At the ML-r2SCAN meta-GGA level, Mg3Zn2PdRuN2 [Imma] shows a lowest plasma frequency of 2.01 eV.